Fm-3m Ar(110) on P42/mnm SnO2(101)
functional: ML-r2SCAN+rVV10 with HSE06 band edges
hole barrier from Ar into SnO<sub>2</sub>: -2.80 eV